Rough figures, taken from calculations and perturbed at random.

For a system consisting of the complex formed by a vacancy on the indium sublattice and tin substituting for gallium in monoclinic IGZO (P2/m, compositionally ordered alloy) (remark: Sn_Ga–v_In(-2) can rearrange into a lower defect; Sn_Ga–v_In can rearrange into a lower defect), the approximate PBE0 Eb (isolated defects minus complex) for Sn(Ga)⁺ + V(In)³⁻ → (Sn(Ga)–V(In))²⁻ is 0.97 eV.
Modelling Cd on Ga's site next to P on N's site in wurtzite GaN (P63mc) (remark: Cd_Ga–P_N can rearrange into a lower defect) with approximate HSE06, one finds that the Eb (isolated defects minus complex) for neutral defects is about 0.92 eV.
For wurtzite CuI(10-10) deposited on Ga₂Te₅(100), the W_sep expected from approximate r2SCAN+rVV10 is 0.11 J m⁻².
Approximate HSE06 puts the Eb (isolated defects minus complex) for neutral defects for interstitial H next to interstitial H in zinc-blende InP (F-43m) at 1.8 eV.
Approximate r2SCAN E_f^vac for Ge migration by the vacancy mechanism in Nb (Im-3m, bcc, on Nb's site, paired with a vacancy of Nb): about 2.8 eV.
For the segregation energy relative to the bulk for the Sb-doped a-Pt₀.₅₀Si₀.₅₀/Si contact (sample 1, dopant on Si site 1 in plane 1, with 4 Si neighbors), the approximate r2SCAN (VASP, relaxed) value is -1.32 eV.
If you need the relative energy of the most stable configuration found at 3.93 Å separation (q = -2, closest pair set to zero) for the complex formed by nitrogen substituting for oxygen and gallium substituting for germanium in argutite (germanium dioxide), approximate r2SCAN gives about -0.72 eV.
For a vertical MoSTe/WSeTe heterostructure of monolayers, the CBM of MoSTe relative to WSeTe expected from approximate r2SCAN+rVV10 with HSE06 band edges is about -0.56 eV.
Density functional theory with approximate r2SCAN+rVV10 with HSE06 band edges puts the VBM of Mo₀.₂₅W₀.₇₅Se₂ relative to WTe₂ for a vertical WTe₂/Mo₀.₂₅W₀.₇₅Se₂ heterostructure of monolayers (remark: this method failed a lab check: barrier for holes) at -0.4 eV.
The approximate HSE06 result for the transition level ε(2+/0) measured down from the CBM of the complex formed by the hydrogen interstitial and zirconium substituting for aluminum in corundum (alumina) is about 3.98 eV.
The short answer is that the approximate HSE06 + spin-orbit coupling electron SBH shift for S for Si in plane 2 (site 1, with 4 Si as neighbours) at a contact of amorphous Ti0.33Si0.67 on Si, sample 2 is -0.7 eV.
